## EuSi2 on GaN(000-1)
ML-r2SCAN meta-GGA results
interface energy per unit area: 0.65 J/m2

## HfO$_{2}$ with a crystalline TcN overlayer
ML-r2SCAN meta-GGA results
remark: a learned potential made the glass
unrelaxed work of separation: 2.19 J/m2